MoO6S (Pnnn) / ML-r2SCAN + spin-orbit coupling / conduction spin splitting 0.0 meV
Ag2Se2Sr (I4/mmm) / ML-r2SCAN + spin-orbit coupling / conduction spin splitting 0.0 meV
AsLaO2 (P6_3/mmc) / ML-r2SCAN + spin-orbit coupling / conduction spin splitting 0.0 meV
At3CsNa2 (P-3m1) / ML-r2SCAN + spin-orbit coupling / conduction spin splitting 0.0 meV